- 1L-BiOI/WSi2 (110): ML-r2SCAN+rVV10 with HSE06 band edges (remark: this method failed a lab check) electron Schottky barrier -0.58 eV
- HfHoC [Imma]: ML-DFT (PBEsol) (remark: 4f levels left out) estimated bandgap energy 0.00 eV